Estimates from a network trained on simulations for known or invented materials:

ML-r²SCAN+rVV10 with HSE06 band edges run on Y(10-10) contact to WSSe monolayer (Se side down) (remark: this method failed a lab check) finished: ΦBn = 0.72 eV
ML-r²SCAN+rVV10 with HSE06 band edges run on NiTe2 contact to GeS monolayer (remark: this method failed a lab check) finished: ΦBn = 1.35 eV
ML-r²SCAN+rVV10 with HSE06 band edges run on monolayer GeS on Pd(100) (remark: this method failed a lab check) finished: ΦBn = 0.99 eV
ML-r²SCAN+rVV10 with HSE06 band edges run on NbN(100) contact to SnS2 monolayer (remark: this method failed a lab check) finished: ΦBn = 0.23 eV
ML-r²SCAN+rVV10 with HSE06 band edges run on CoSi2(110) contact to SnSe2 monolayer (remark: this method failed a lab check) finished: ΦBn = 0.29 eV
ML-r²SCAN+rVV10 with HSE06 band edges run on TaC(100) contact to PtS2 monolayer (remark: this method failed a lab check) finished: ΦBn = 0.75 eV
ML-r²SCAN+rVV10 with HSE06 band edges run on monolayer MoSSe (Se side down) on PtTe (remark: this method failed a lab check) finished: ΦBn = 1.17 eV
ML-r²SCAN+rVV10 with HSE06 band edges run on Sc(0001) contact to ZrS3 monolayer (remark: this method failed a lab check) finished: ΦBn = -0.07 eV